Properties predicted by machine learning for possibly hypothetical materials:

ML-r2SCAN with hybrid band edges run on a-CaHfO3 on top of gallium nitride (remark: a learned potential made the glass; this method failed a lab check) finished: electron barrier = 1.76 eV